Neural-network predictions for known or invented materials (not calculations)

| compound | space group | functional | static dielectric constant |
|---|---|---|---|
| ZnInSi3AsSe7 | P-1 | ML-r2SCAN and r2SCAN+rVV10 | 9.0 |
| V(SO4)F | C2/c | ML-r2SCAN+U and HSE06 | 7.4 |
| K2Pb2Ti2O7 | P-3 | ML-r2SCAN | 11.3 |
| NbIn5Sn2O14 | Cmmm | ML-r2SCANh | 18.4 |
| Sr3ZrTi2Si9O27 | P-6c2 | ML-r2SCAN | 10.4 |
| Y6Te3As2S3 | P2221 | ML-r2SCAN+rVV10 | 18.9 |
| Ca8Sb3AsSe2S12 | Pnma | ML-r2SCAN | 19.4 |
| sodium trihydroxozincate | R-3 | ML-r2SCAN | 6.03 |
| Ca8Ge3B4S20 | P2/m | ML-HSEsol | 10.5 |
| Cs2HgSnSe4 | P-1 | ML-r2SCAN+rVV10 | 9.7 |
| Cu6NbVTe8 | P-42m | ML-r2SCAN | 10.0 |
| Rb2Ba6Sb5HO | I4/mcm | ML-r2SCAN | 16.0 |
| gallium tantalate | C2 | ML-r2SCANh | 17.5 |
| Mg3SiGe2S9 | C2 | ML-r2SCAN | 7.8 |
| Li2Hf12O25 | P1 | ML-HSE06 | 17.7 |
| Mg4HfN4 | I-4 | ML-r2SCAN | 11.4 |